Neural-network predictions for possibly hypothetical materials (not simulated directly):

Q: What does ML-r²SCAN+rVV10 with HSE06 band edges give for aluminum(111) [Fm-3m] on an YCuS2(100) [Pnma] substrate (remark: this method failed a lab check)?
A: The n-type SBH is 0.76 eV.

Q: What does ML-r²SCAN+rVV10 with HSE06 band edges give for potassium(100) [Im-3m] on a TiP2S6(110) [Fdd2] substrate (remark: this method failed a lab check)?
A: The n-type SBH is 0.39 eV.

Task: estimate the ML-r²SCAN+rVV10 with HSE06 band edges result for silver(111) [Fm-3m] on a silica(001) [P4_12_12] substrate (remark: this method failed a lab check).
Answer: n-type SBH 3.61 eV

Task: estimate the ML-r²SCAN+rVV10 with HSE06 band edges result for PdCoO2(01-12) [R-3m] on a Si2CN4(100) [Aea2] substrate (remark: this method failed a lab check).
Answer: n-type SBH 3.72 eV

Q: What does ML-r²SCAN+rVV10 with HSE06 band edges give for HoMg(110) [Pm-3m] on a NdCuS2(110) [P2_1/c] substrate (remark: this method failed a lab check; 4f levels left out)?
A: The n-type SBH is 0.26 eV.

Q: What does ML-r²SCAN+rVV10 with HSE06 band edges give for YAg(111) [Pm-3m] on a barium carbonate (100) [Pnma] substrate (remark: this method failed a lab check)?
A: The n-type SBH is 1.29 eV.

Task: estimate the ML-r²SCAN+rVV10 with HSE06 band edges result for scandium antimonide (100) [Fm-3m] on a Sr2PdO3(001) [Immm] substrate (remark: this method failed a lab check).
Answer: n-type SBH 0.53 eV

Task: estimate the ML-r²SCAN+rVV10 with HSE06 band edges result for nickel monosilicide (001) [Pnma] on a rubidium chloride (100) [Fm-3m] substrate (remark: this method failed a lab check).
Answer: n-type SBH 2.16 eV

Q: What does ML-r²SCAN+rVV10 with HSE06 band edges give for tantalum nitride (100) [Fm-3m] on a magnesium bromide (0001) [P-3m1] substrate (remark: this method failed a lab check)?
A: The n-type SBH is 0.26 eV.

Q: What does ML-r²SCAN+rVV10 with HSE06 band edges give for iron(100) [Im-3m] on a rubidium fluoride (100) [Fm-3m] substrate (remark: this method failed a lab check)?
A: The n-type SBH is 1.34 eV.

Q: What does ML-r²SCAN+rVV10 with HSE06 band edges give for Cu2SnTe3(010) [Imm2] on a cadmium tin arsenide (110) [I-42d] substrate (remark: this method failed a lab check)?
A: The n-type SBH is -0.19 eV.

Task: estimate the ML-r²SCAN+rVV10 with HSE06 band edges result for AuSn4(001) [Ccce] on a Ba2BiSbO6(11-20) [R-3] substrate (remark: this method failed a lab check).
Answer: n-type SBH 0.87 eV

Task: estimate the ML-r²SCAN+rVV10 with HSE06 band edges result for hafnium tritelluride (001) [P2_1/m] on a SiGe(110) [F-43m] substrate (remark: this method failed a lab check).
Answer: n-type SBH 0.81 eV

Task: estimate the ML-r²SCAN+rVV10 with HSE06 band edges result for P63/mmc Ti2AlC(0001) on P2/c GdTaO4(001) (remark: this method failed a lab check; 4f levels left out).
Answer: n-type SBH 1.17 eV

Q: What does ML-r²SCAN+rVV10 with HSE06 band edges give for dititanium oxide (01-11) [P-3m1] on a magnesium ditelluride (100) [Pa-3] substrate (remark: this method failed a lab check)?
A: The n-type SBH is 0.85 eV.

Task: estimate the ML-r²SCAN+rVV10 with HSE06 band edges result for Ru2Si(001) [Pnma] on an AlInN2(010) [Pmc2_1] [wurtzite (10-10)] substrate (remark: this method failed a lab check).
Answer: n-type SBH 0.53 eV

Task: estimate the ML-r²SCAN+rVV10 with HSE06 band edges result for Pm-3m HoHg(100) on I4/mmm Bi2O2Se(103) (remark: this method failed a lab check; 4f levels left out).
Answer: n-type SBH -0.53 eV

Q: What does ML-r²SCAN+rVV10 with HSE06 band edges give for molybdenum(100) [Im-3m] on a ditellurium pentoxide (001) [P2_1] substrate (remark: this method failed a lab check)?
A: The n-type SBH is 0.71 eV.

Q: What does ML-r²SCAN+rVV10 with HSE06 band edges give for niobium arsenide (001) [I4_1md] on a Sr3P2O8(01-12) [R-3m] substrate (remark: this method failed a lab check)?
A: The n-type SBH is 2.47 eV.

Q: What does ML-r²SCAN+rVV10 with HSE06 band edges give for vanadium nitride (100) [Fm-3m] on a BAlO3(11-20) [P6_3/mmc] substrate (remark: this method failed a lab check)?
A: The n-type SBH is 3.14 eV.

Task: estimate the ML-r²SCAN+rVV10 with HSE06 band edges result for tantalum phosphide (001) [I4_1md] on a zinc telluride (110) [F-43m] substrate, coincidence cell 2 (remark: this method failed a lab check).
Answer: n-type SBH 0.95 eV

Task: estimate the ML-r²SCAN+rVV10 with HSE06 band edges result for gold(111) [Fm-3m] on a zinc orthostannate (001) [Imma] [spinel (100)] substrate (remark: this method failed a lab check).
Answer: n-type SBH 0.83 eV

Q: What does ML-r²SCAN+rVV10 with HSE06 band edges give for pentaniobium trisilicide (101) [I4/mcm] on a barium titanate (110) [P4mm] substrate, coincidence cell 2 (remark: this method failed a lab check)?
A: The n-type SBH is 0.00 eV.

Q: What does ML-r²SCAN+rVV10 with HSE06 band edges give for titanium nitride (100) [Fm-3m] on a KPrTe2(10-14) [R-3m] substrate (remark: this method failed a lab check; 4f levels left out)?
A: The n-type SBH is 0.29 eV.